* Ni(111)/ReB2(10−10) interface: ML-r²SCAN+rVV10 (remark: this method failed a lab check) ideal work of separation (W_sep) 4.88 J/m²
* monolayer SnS2 on TaSe2: ML-r²SCAN+rVV10 with HSE06 band edges (remark: this method failed a lab check) n-type SBH 0.65 eV
* C7H10NO5P(100) [P-1, triclinic], from the bulk band edges: ML-DFT-HSE06 valence band maximum below the vacuum level 6.72 eV
* WSi2/GaAs(110) interface: ML-DFT-r2SCAN interface energy E_int 1.95 J/m²
* LaSiCu2B3 [R3m]: ML-DFT-r2SCAN bulk elastic modulus 137 GPa
* amorphous Ga58Sb42: ML-r²SCAN+rVV10 (remark: a learned potential made the glass) density (d) 5.78 g/cc
* LiTlS [Fddd]: ML-DFT-HSE06 predicted Eg 1.70 eV
* monolayer HfS2 supported on Sb(01-12): ML-r²SCAN+rVV10 with HSE06 band edges (remark: this method failed a lab check) n-type SBH 0.25 eV
* amorphous Ga96Cl4 (3.084 g/cc): ML-r²SCAN+rVV10 (remark: a learned potential made the glass) ΔEf 0.22 eV/atom
* amorphous P59Bi29As12: ML-r²SCAN+rVV10 (remark: a learned potential made the glass) modulus of elasticity 37.6 GPa
* ZnB3N2O8(110) [P2_1/m, monoclinic]: ML-r²SCAN+U valence band maximum below the vacuum level 7.18 eV
* ScZr3In4 [P4/mmm, tetragonal]: ML-DFT-r2SCAN bulk elastic modulus 93 GPa
* Pd3CuSi8 [R-3, rhombohedral]: ML-DFT-r2SCAN bulk elastic modulus 138 GPa
* monolayer antimonene supported on Ti(0001): ML-r²SCAN+rVV10 with HSE06 band edges (remark: this method failed a lab check) n-type SBH 0.84 eV
* NaNb0.5Sb0.5O3/Ba0.5Pb0.5Hf0.25Ge0.75O3 interface, coherently strained to (001)-oriented SrTiO3: an ML model of a dielectric-dependent hybrid + SOC (remark: this method failed a lab check) conduction band lineup (second layer measured from the first layer) -0.36 eV
* Al0.4375Ga0.5625N/In0.3125Al0.6875N interface, coherently strained to (0001)-oriented In0.1875Al0.8125N: ML-HSE06 + SOC (remark: this method failed a lab check) valence band lineup (first layer measured from the second layer) -0.26 eV
* InTeCl [Pnnm, orthorhombic], Te_In: ML-r²SCAN+rVV10 with HSE06 band edges (remark: further charges may be stable) (0/-) level relative to the valence band maximum 1.59 eV
* amorphous Si0.56Al0.23La0.21O1.6N0.12: ML-r²SCAN with HSE06's shift (remark: a learned potential made the glass; this method failed a lab check) predicted Tauc gap 5.95 eV
* GeO2 [P3_121, trigonal], Sb_Ge: ML-PBE0 (remark: further charges may be stable) (0/-) level relative to the valence band maximum 4.66 eV
* amorphous P2O5-TiO2 (molar ratio 48.1:51.9): ML-r²SCAN+rVV10 (remark: a learned potential made the glass) ΔEf -2.64 eV/atom
* monolayer MoTe2 supported on Zn(10-10): ML-r²SCAN+rVV10 with HSE06 band edges (remark: this method failed a lab check) n-type SBH 0.61 eV
* LiMg3Ru2O9(130) [Cmcm, orthorhombic]: ML-DFT-r2SCAN r²SCAN ΔE_ads(O) 2.18 eV
* amorphous Se81Ga19: ML-r²SCAN with HSE06's shift (remark: a learned potential made the glass; this method failed a lab check) predicted Tauc gap 1.33 eV
* MgCoP2O7 [P2_1/c, monoclinic], neutral Va_Co, at the Co-rich extreme: ML-DFT-r2SCAN ΔEf 4.78 eV